Surrogate-model predictions

[ML-predicted r²SCAN+rVV10] B2 HoRh(110)/orthorhombic SiS2(100) (remark: this method failed a lab check: work of separation): work per unit area to separate the interface into two free surfaces = 1.23 J/m²